Estimates from a network trained on simulations for possibly hypothetical materials.

orthorhombic Ge2ON2(100) deposited on tetragonal RuO2(110); ML-r²SCAN+rVV10 (remark: this method failed a lab check); work of separation per unit area 2.40 J/m²
Sc2Mo3O12 (P-421m); ML-DFT-r2SCAN (remark: without LO-TO splitting); highest optical phonon frequency at Γ 1015 cm⁻¹
AgSON (C2/c, monoclinic); ML-DFT-r2SCAN; electron band mass 1.07 mₑ
RbTaMoO6(211) slab (Imma, orthorhombic); ML-DFT-r2SCAN; valence band maximum below the vacuum level 6.20 eV